Cs₈Li₁₅Mn₆Cr₃Cl₄₄ (Cmmm)
functional: ML-r²SCAN+rVV10
mh: 13.5 m_0